Properties predicted by machine learning for real and hypothetical materials (not first-principles results).

At the ML-HSE06+SOC level, Si0.59375Ge0.40625/In0.1875Al0.6875Ga0.125P on GaAs(001) (remark: this method failed a lab check) shows a ΔEv (Si₀.₅₉₃₇₅Ge₀.₄₀₆₂₅ relative to In₀.₁₈₇₅Al₀.₆₈₇₅Ga₀.₁₂₅P) of 0.89 eV.
According to ML-HSE06+SOC, an InP/AlSb₀.₁₈₇₅As₀.₈₁₂₅ heterostructure, pseudomorphic on GaAs(110) (remark: this method failed a lab check) has a ΔEv (InP relative to AlAs₀.₈₁₂₅Sb₀.₁₈₇₅) of -0.10 eV.